ML-r2SCAN meta-GGA predicts that Al$_{6}$ZnAg$_{12}$ (R$\bar{3}$) has a volume-normalized absorption cross section of a small nanosphere in water (700–1350 nm) of 2.8 μm²/μm³.

ML-r2SCAN meta-GGA predicts that Sn$_{2}$Ga$_{5}$Zn (P4/mmm) has a volume-normalized absorption cross section of a small nanosphere in water (700–1350 nm) of 0.76 μm²/μm³.

ML-r2SCAN meta-GGA predicts that TaC$_{2}$Mo (P4/mmm) has a volume-normalized absorption cross section of a small nanosphere in water (700–1350 nm) of 3.9 μm²/μm³.

ML-r²SCAN+rVV10 gives Cr3As2S (P-3m1) a volume-normalized absorption cross section of a small nanosphere in water (700–1350 nm) of 7.5 μm²/μm³.

ML-r2SCAN meta-GGA gives Sr2Li6PdAu (R-3m) a volume-normalized absorption cross section of a small nanosphere in water (700–1350 nm) of 5.1 μm²/μm³.

ML-r2SCAN meta-GGA gives Hg$_{9}$Sc$_{2}$Mg$_{15}$La$_{5}$ (Cm) a volume-normalized absorption cross section of a small nanosphere in water (700–1350 nm) of 4.6 μm²/μm³.

ML-r2SCAN meta-GGA gives Rh$_{4}$ZnLuSi$_{4}$ (P4/mmm) a volume-normalized absorption cross section of a small nanosphere in water (700–1350 nm) of 5.3 μm²/μm³.

ML-r2SCAN meta-GGA gives Co$_{5}$Ag$_{5}$Sr$_{2}$ (Amm2) a volume-normalized absorption cross section of a small nanosphere in water (700–1350 nm) of 5.5 μm²/μm³.

ML-r2SCAN meta-GGA gives ScZr5In3 (P63/mcm) a volume-normalized absorption cross section of a small nanosphere in water (700–1350 nm) of 5.3 μm²/μm³.

ML-r2SCAN meta-GGA gives Au$_{2}$Pt$_{2}$Ba$_{7}$ (Imm2) a volume-normalized absorption cross section of a small nanosphere in water (700–1350 nm) of 7.9 μm²/μm³.

ML-r2SCAN meta-GGA predicts that Sr$_{6}$Y$_{2}$Ge$_{3}$Ir$_{4}$ (C2/m) has a volume-normalized absorption cross section of a small nanosphere in water (700–1350 nm) of 6.7 μm²/μm³.

ML-r2SCAN meta-GGA predicts that Cu$_{2}$CaGaSi$_{2}$ (P$\bar{3}$m1) has a volume-normalized absorption cross section of a small nanosphere in water (700–1350 nm) of 6.8 μm²/μm³.

ML-r2SCAN meta-GGA gives AuHf$_{3}$N (Pm$\bar{3}$m) a volume-normalized absorption cross section of a small nanosphere in water (700–1350 nm) of 5.2 μm²/μm³.

ML-r2SCAN meta-GGA gives GeAl (Cmcm) a volume-normalized absorption cross section of a small nanosphere in water (700–1350 nm) of 4.1 μm²/μm³.

ML-r2SCAN meta-GGA predicts that Pd$_{2}$Rh$_{3}$ (P2$_{1}$/m) has a volume-normalized absorption cross section of a small nanosphere in water (700–1350 nm) of 1.6 μm²/μm³.

ML-r²SCAN+rVV10 predicts that Zr$_{2}$Bi$_{3}$Au (Immm) has a volume-normalized absorption cross section of a small nanosphere in water (700–1350 nm) of 4.4 μm²/μm³.

ML-r2SCAN meta-GGA gives In$_{2}$ZnAu$_{2}$Y (P$\bar{3}$m1) a volume-normalized absorption cross section of a small nanosphere in water (700–1350 nm) of 4.2 μm²/μm³.

ML-r2SCAN meta-GGA predicts that Rh$_{2}$Pt$_{4}$Pd$_{2}$Co$_{4}$Fe$_{3}$ (Pmmm) has a volume-normalized absorption cross section of a small nanosphere in water (700–1350 nm) of 3.7 μm²/μm³.

ML-r2SCAN meta-GGA predicts that Rh$_{2}$PtB$_{2}$ (I4/mmm) has a volume-normalized absorption cross section of a small nanosphere in water (700–1350 nm) of 4.6 μm²/μm³.

ML-r2SCAN meta-GGA predicts that Ga$_{2}$RhHf (Cmcm) has a volume-normalized absorption cross section of a small nanosphere in water (700–1350 nm) of 5.1 μm²/μm³.

ML-r2SCAN meta-GGA predicts that NiCo$_{7}$Ga$_{20}$La$_{4}$ (Cmcm) has a volume-normalized absorption cross section of a small nanosphere in water (700–1350 nm) of 4.6 μm²/μm³.

ML-r2SCAN meta-GGA gives Co$_{7}$SrSi$_{3}$ (P4/nmm) a volume-normalized absorption cross section of a small nanosphere in water (700–1350 nm) of 4.8 μm²/μm³.

ML-r2SCAN meta-GGA predicts that Sn$_{7}$Ru$_{2}$Sr$_{3}$ (Cmmm) has a volume-normalized absorption cross section of a small nanosphere in water (700–1350 nm) of 6.5 μm²/μm³.

ML-r2SCAN meta-GGA gives La2CoNiB8 (Pbam) a volume-normalized absorption cross section of a small nanosphere in water (700–1350 nm) of 5.9 μm²/μm³.